cubic BN, H at an interstitial site / ML-r²SCAN with HSE06 band edges (remark: further charges may be stable) / (0/−1) acceptor level above the valence band 4.1 eV
Si$_{6}$O$_{5}$(PO$_{4}$)$_{5}$ (P1, No. 1), Al at the Si position / ML-DD-RSH-CAM (remark: further charges may be stable) / (0/−1) acceptor level above the valence band 2.6 eV